Sc3MoRu4 (space group No. 123) by ML-r²SCAN -> interband contribution to ε2 at 1 eV 31.3
Ti2PtPdV2In2 (space group No. 157) by ML-r²SCAN -> transverse contraction ratio 0.328
(N2H6)(HPO3Cl)2 (space group No. 15) by ML-r2SCAN+rVV10 shifted to the HSE06 gap -> zero-frequency electronic birefringence Δn(0) 0.065
YTaCuAgS4 (space group No. 111) by ML-r²SCAN -> hole effective mass including the polaron correction 1.55 m0
Mo3Ir3Pd2 (space group Immm) by ML-r²SCAN -> volume-specific absorption cross-section σ_abs/V of a small sphere in H₂O (700–1350 nm) 2.55 μm²/μm³
CsCeSnSe4 (space group No. 19) by ML-r2SCAN+rVV10 shifted to the HSE06 gap -> c-axis refractive index at 589 nm 2.31
Ca2GdSbAs (space group P21/m) by ML-r2SCAN+rVV10 -> shear sound velocity 2.40 km s⁻¹
La3ZnAlS7 (space group No. 173), 300 K by ML-r²SCAN -> median phonon lifetime (heat-carrying modes) 14.4 ps
hexagonal WSe2(0001) grown on orthorhombic LaScO3(100) by ML-r2SCAN+rVV10 -> interface dipole Δ 0.03 eV
ThZrF8 (space group No. 14), 300 K by ML-r²SCAN -> median phonon lifetime (heat-carrying modes) 3.66 ps
ScMg2Al (space group No. 47) by ML-r²SCAN -> interband contribution to ε2 at 0.75 eV 35.7
Sc2OsPb (space group Fm-3m) by ML-r²SCAN -> T_Debye 224 K
LiAl8Ni5Rh5Au (space group No. 47) by ML-r²SCAN -> electrical resistivity times electron MFP 15.3 ×10⁻¹⁶ Ω m²
ZnRh2GeO6 (space group No. 146), 300 K by ML-r²SCAN -> four-phonon share of heat-carrying phonon scattering in per cent 5.22
P63/mmc InGaO3(0001) on Pnnm RuAs2(101) by ML-r2SCAN+rVV10 -> shortest interfacial contact distance 1.86 Å
Ba2Ca2Al15 (space group No. 166) by ML-r²SCAN -> ε″(633 nm) 26.9
Sr2PdRu2P3 (space group No. 194) by ML-r²SCAN -> smallest principal Drude plasma energy ħω_p 0.99 eV
Ra2SrBi6Ta6O27 (space group No. 71) by ML-r²SCAN -> formation energy with SOC -2.51 eV/atom
Ca3(BO3)P (space group No. 194), 300 K by ML-r²SCAN -> heat-capacity-weighted anharmonic linewidth (% of frequency) 2.29
ThTi7Be2SiO20 (space group No. 2) by ML-r2SCAN + SOC -> conduction-band spin-splitting coefficient α 0.0000 eV Å
ordered Zn0.5Cd0.5SeO3 (space group No. 12), 300 K by ML-r²SCAN -> lattice thermal conductivity κL for 100 nm grains 1.53 W/(m K)
CoInTeO6 (space group P212121), at 300 K by ML-r2SCAN+U -> isochoric heat capacity per unit volume 2.67 MJ/(m³ K)
GeSe (space group Cmcm) by ML-r2SCAN+rVV10 -> predicted volume deformation potential of the band gap aV 3.47 eV
face-centered cubic Pt(111) contact on chalcopyrite CaGeN2(001) by ML-r2SCAN+rVV10 with HSE06 band edges (remark: this method failed a lab check) -> p-type SBH 1.28 eV